crystal  theory  remark  formation energy [eV/atom]
amorphous As30Ga70  ML-r2SCAN+D3  a learned potential made the glass  -0.42
amorphous As32Te45Se23  ML-r2SCAN+D3  a learned potential made the glass  0.07
amorphous Mg46Sb34Al20 oxide  ML-DFT-r2SCAN  a learned potential made the glass  -2.53
Si–Ta–O–N glass (23.5 at.% Si, 9.1 at.% Ta, 62.7 at.% O and 4.7 at.% N)  ML-DFT-r2SCAN  a learned potential made the glass  -2.75
amorphous Si52Mg43Y5 oxynitride with 40% N  ML-DFT-r2SCAN  a learned potential made the glass  -2.19
Si–Y–Al–O–N glass (25.3 at.% Si, 9.1 at.% Y, 3.4 at.% Al, 47.9 at.% O and 14.3 at.% N)  ML-DFT-r2SCAN  a learned potential made the glass  -2.66
Si–Ta–Sc–O glass (18.1 at.% Si, 10 at.% Ta, 4.2 at.% Sc and 67.6 at.% O)  ML-DFT-r2SCAN  a learned potential made the glass  -3.01
Ge–Mg–O glass (27.8 at.% Ge, 8.3 at.% Mg and 63.9 at.% O)  ML-DFT-r2SCAN  a learned potential made the glass  -2.26
GeAsTeS glass (atomic ratio Ge:As:Te:S = 35:18:25:22)  ML-r2SCAN+D3  a learned potential made the glass  -0.01
GaAsSe glass (atomic ratio Ga:As:Se = 11:7:82)  ML-r2SCAN+D3  a learned potential made the glass  -0.09
Al–Si–O–N glass (22.5 at.% Al, 16.9 at.% Si, 46.7 at.% O and 13.9 at.% N)  ML-DFT-r2SCAN  a learned potential made the glass  -2.53
amorphous Se89La6Ta5 oxynitride with 40% N  ML-DFT-r2SCAN  a learned potential made the glass  -1.15
AsTeSe glass (atomic ratio As:Te:Se = 46:30:24)  ML-r2SCAN+D3  a learned potential made the glass  0.07
amorphous Sb13Si29Se32S26  ML-r2SCAN+D3  a learned potential made the glass  -0.38
GeAsSbSe glass (atomic ratio Ge:As:Sb:Se = 23:3:18:56)  ML-r2SCAN+D3  a learned potential made the glass  -0.15
GeSiAsTeSe glass (atomic ratio Ge:Si:As:Te:Se = 12:14:23:41:10)  ML-r2SCAN+D3  a learned potential made the glass  0.03
amorphous Ge48Ga16S27Se9  ML-r2SCAN+D3  a learned potential made the glass  -0.21
amorphous Zr64Si32Ta4 oxide  ML-DFT-r2SCAN  a learned potential made the glass  -3.19
GeSiAsS glass (atomic ratio Ge:Si:As:S = 46:10:13:31)  ML-r2SCAN+D3  a learned potential made the glass  -0.12
amorphous As33Te61Sb6  ML-r2SCAN+D3  a learned potential made the glass  0.10
amorphous Al41Si24Ta18Y17 oxide  ML-DFT-r2SCAN  a learned potential made the glass  -3.16
amorphous Si38As15Sb14S33  ML-r2SCAN+D3  a learned potential made the glass  -0.22
GeAsTeSe glass (atomic ratio Ge:As:Te:Se = 30:12:32:26)  ML-r2SCAN+D3  a learned potential made the glass  -0.01
Al–Si–Y–O glass (28 at.% Al, 8.4 at.% Si, 1.9 at.% Y and 61.7 at.% O)  ML-DFT-r2SCAN  a learned potential made the glass  -3.11
amorphous Si83Mg17 oxynitride with 9% N  ML-DFT-r2SCAN  a learned potential made the glass  -2.70
SbTeSe glass (atomic ratio Sb:Te:Se = 9:38:53)  ML-r2SCAN+D3  a learned potential made the glass  0.04
amorphous S79Y21 oxynitride with 40% N  ML-DFT-r2SCAN  a learned potential made the glass  -1.77
SiAsSbTe glass (atomic ratio Si:As:Sb:Te = 13:6:17:64)  ML-r2SCAN+D3  a learned potential made the glass  0.03
GaSiSeS glass (atomic ratio Ga:Si:Se:S = 23:36:18:23)  ML-r2SCAN+D3  a learned potential made the glass  -0.35
amorphous Si60Al33Mg7 oxide  ML-DFT-r2SCAN  a learned potential made the glass  -2.96
Sr–Ga–Al–O–N glass (24.6 at.% Sr, 17.5 at.% Ga, 5.2 at.% Al, 41.2 at.% O and 11.6 at.% N)  ML-DFT-r2SCAN  a learned potential made the glass  -2.35
amorphous Sb81Sr19 oxynitride with 11% N  ML-DFT-r2SCAN  a learned potential made the glass  -1.79